Surrogate-model predictions (not calculations):

With ML-r2SCAN+rVV10, we obtain for Ba2TeS (R-3m) a hole mass parallel to the c-axis of 1.26 m0.
With ML-r2SCAN, we obtain for HfCu3 (I-43m) a volume-normalized absorption cross section of a small nanosphere in water (400–700 nm) of 15.8 μm²/μm³.
With ML-r2SCAN, we obtain for AgCrMg2S4 (I-42m, no. 121) an integrated intensity of the strongest infrared absorption band of 1078 km/mol.
With ML-HSE06, we obtain for CuGeS2 (Cm, no. 8) an estimated minimum direct band gap with spin-orbit coupling of 1.07 eV.
With ML-r2SCAN+U, we obtain for AgCrO4Pd (Imma, no. 74) a T_CW of -13 K.
With ML-r2SCAN, we obtain for Cr6Ni16Si7 (Fm-3m, no. 225) an imaginary part of the interband dielectric function at 3 eV of 13.3.
Calculations on As2MnNi5SbZr3 (P3m1, no. 156) with ML-r2SCAN yield a bulk resistivity × electron mean free path of 40.1 ×10⁻¹⁶ Ω m².
With ML-r2SCAN+rVV10, we obtain for glassy P79N21 (2.270 g/cm3) (remark: a learned potential made the glass) a mean bond distance of 2.120 Å.
With ML-r2SCAN+rVV10, we obtain for the K(110)/NaTaO3(001) (orthorhombic perovskite type) interface a separation between the metal and substrate slabs of 1.62 Å.
Calculations on the (010) surface of Zn3(VO4)2 (P21/c) (from the bulk band edges) with ML-r2SCAN yield an EA of 4.49 eV.
With ML-r2SCAN+U and HSE06, we obtain for BaCaGaMnO5 (C2, no. 5) a clamped-ion polarisability of 14.7 Å³ per formula unit.
With ML-r2SCAN, we obtain for Mo5NiPdY (Imm2, no. 44) a density of electronic states at ε_F of 0.76 per eV per atom.
With ML-r2SCAN, we obtain for Au3InS3 (P-31m, no. 162) (300 K) a frequency below which phonons contribute 50% of κ_L of 27.8 cm^-1.
With ML-r2SCAN+rVV10, we obtain for Ga3O4SeY8 (R-3m, no. 166) a total DOS at the Fermi energy calculated with SOC of 0.339 per eV per atom.
Calculations on ZnFe2Te3 (P21/m) with ML-r2SCAN+rVV10 yield a density of electronic states at ε_F of 0.259 per eV per atom.
With ML-r2SCAN with HSE06's shift, we obtain for amorphous Al50Ti44Ta6 oxide (remark: a learned potential made the glass; this method failed a lab check) an index of refraction (n) for 633 nm light of 2.057.
Calculations on Au2Zr (Fddd, no. 70) with ML-r2SCAN yield an imaginary part of the interband dielectric function at 3 eV of 12.1.
Calculations on NbHf4 (C2/m) with ML-r2SCAN yield an imaginary part of the interband dielectric function at 1.25 eV of 31.9.
Calculations on Cr2Ni9Sb (P4/mmm, no. 123) with ML-r2SCAN yield an imaginary part of the interband dielectric function at 3 eV of 14.2.
With ML-r2SCAN, we obtain for BiC2Nb4S (P-6m2, no. 187) an unscreened Drude ħω_p of 4.75 eV.
Calculations on HfTaCo2Bi2 (Pm) with ML-HSE06 yield an estimated minimum direct band gap with spin-orbit coupling of 1.18 eV.
Calculations on LaO8ScV2 (I41/amd, no. 141) with ML-r2SCAN yield an in-plane electron effective mass m*_ab of 1.40 m0.
With ML-r2SCAN+rVV10, we obtain for Ca4NSe (P2/m) a hyperbolic bandwidth of 0.571 eV.
With ML-r2SCAN, we obtain for Sr3RuIO9 (R-3) an energy of zero-point lattice vibrations of 61.9 meV per atom.